Estimates from a network trained on simulations for materials that may not exist (not simulated directly).

When Ta-Si-O glass (cation ratio Ta:Si = 63:37) is calculated with ML-r2SCAN meta-GGA (remark: a learned potential made the glass), the per-atom formation energy is -2.92 eV atom⁻¹.
When Si-Y-Al-O glass (cation ratio Si:Y:Al = 73:19:8) is calculated with ML-r2SCAN meta-GGA (remark: a learned potential made the glass), the per-atom formation energy is -3.09 eV atom⁻¹.
When La-Si-Al-O glass (cation ratio La:Si:Al = 55:30:15) is calculated with ML-r2SCAN meta-GGA (remark: a learned potential made the glass), the per-atom formation energy is -3.44 eV atom⁻¹.
When manganese-tellurium-selenium glass (4 at.% Mn, 67 at.% Te and 29 at.% Se) is calculated with ML-r²SCAN+D3 (remark: a learned potential made the glass), the per-atom formation energy is 0.05 eV atom⁻¹.
When Si-Sr-Y-O glass (cation ratio Si:Sr:Y = 57:27:16) is calculated with ML-r2SCAN meta-GGA (remark: a learned potential made the glass), the per-atom formation energy is -3.20 eV atom⁻¹.
We ran ML-r2SCAN meta-GGA on Al-Mg-Sr-O glass (cation ratio Al:Mg:Sr = 55:40:5) (remark: a learned potential made the glass) and found that its per-atom formation energy is -3.02 eV atom⁻¹.
When Si-Al-Ti-O glass (cation ratio Si:Al:Ti = 49:45:6) is calculated with ML-r2SCAN meta-GGA (remark: a learned potential made the glass), the per-atom formation energy is -3.00 eV atom⁻¹.
When amorphous Ge36As11Ga10Se26Te17 is calculated with ML-r²SCAN+D3 (remark: a learned potential made the glass), the per-atom formation energy is -0.10 eV atom⁻¹.
We ran ML-r2SCAN meta-GGA on Si<sub>21.5</sub>La<sub>16.2</sub>O<sub>52.3</sub>N<sub>10</sub> glass (remark: a learned potential made the glass) and found that its per-atom formation energy is -2.99 eV atom⁻¹.
When amorphous Si26Sb12Se40Te22 is calculated with ML-r²SCAN+D3 (remark: a learned potential made the glass), the per-atom formation energy is -0.22 eV atom⁻¹.
We ran ML-r²SCAN+D3 on gallium-germanium-arsenic-sulfur glass (8 at.% Ga, 12 at.% Ge, 19 at.% As and 61 at.% S) (remark: a learned potential made the glass) and found that its per-atom formation energy is -0.25 eV atom⁻¹.
We ran ML-r2SCAN meta-GGA on Al-doped SiO<sub>2</sub> glass (19 cation % Al) (remark: a learned potential made the glass) and found that its per-atom formation energy is -2.93 eV atom⁻¹.
We ran ML-r²SCAN+D3 on antimony-sulfur glass (34 at.% Sb and 66 at.% S) (remark: a learned potential made the glass) and found that its per-atom formation energy is -0.17 eV atom⁻¹.
We ran ML-r2SCAN meta-GGA on amorphous Si77Al15Y8 oxide (remark: a learned potential made the glass) and found that its per-atom formation energy is -3.00 eV atom⁻¹.
We ran ML-r²SCAN+D3 on germanium-arsenic-selenium-oxygen glass (25 at.% Ge, 4 at.% As, 9 at.% Se and 62 at.% O) (remark: a learned potential made the glass) and found that its per-atom formation energy is -1.80 eV atom⁻¹.
We ran ML-r²SCAN+D3 on germanium-silicon-tellurium-selenium glass (22 at.% Ge, 6 at.% Si, 15 at.% Te and 57 at.% Se) (remark: a learned potential made the glass) and found that its per-atom formation energy is -0.16 eV atom⁻¹.
When germanium-silicon-antimony-sulfur glass (9 at.% Ge, 57 at.% Si, 17 at.% Sb and 17 at.% S) is calculated with ML-r²SCAN+D3 (remark: a learned potential made the glass), the per-atom formation energy is -0.17 eV atom⁻¹.
When amorphous As74La21Ta5 oxynitride with 40% N is calculated with ML-r2SCAN meta-GGA (remark: a learned potential made the glass), the per-atom formation energy is -1.64 eV atom⁻¹.
When germanium-arsenic-sulfur glass (21 at.% Ge, 26 at.% As and 53 at.% S) is calculated with ML-r²SCAN+D3 (remark: a learned potential made the glass), the per-atom formation energy is -0.15 eV atom⁻¹.
When germanium-arsenic-selenium glass (4 at.% Ge, 40 at.% As and 56 at.% Se) is calculated with ML-r²SCAN+D3 (remark: a learned potential made the glass), the per-atom formation energy is -0.04 eV atom⁻¹.
We ran ML-r²SCAN+D3 on amorphous Ge20Ga34Se46 (remark: a learned potential made the glass) and found that its per-atom formation energy is -0.39 eV atom⁻¹.
We ran ML-r2SCAN meta-GGA on Al/Mg-doped GeO<sub>2</sub> glass (13 cation % Al and 8 cation % Mg) (remark: a learned potential made the glass) and found that its per-atom formation energy is -2.27 eV atom⁻¹.
When amorphous Al32Si27La22Y19 oxide is calculated with ML-r2SCAN meta-GGA (remark: a learned potential made the glass), the per-atom formation energy is -3.37 eV atom⁻¹.
When gallium-antimony-tellurium-sulfur glass (51 at.% Ga, 12 at.% Sb, 20 at.% Te and 17 at.% S) is calculated with ML-r²SCAN+D3 (remark: a learned potential made the glass), the per-atom formation energy is -0.32 eV atom⁻¹.